{"formula": "HgCs4Cl6(001) surface", "sg": "#128", "xc": "ML-r2SCAN meta-GGA", "ionization energy [eV]": 5.73}
{"formula": "AgKSb2Se4(010) surface", "sg": "#2", "xc": "ML-r²SCAN+rVV10", "ionization energy [eV]": 4.73}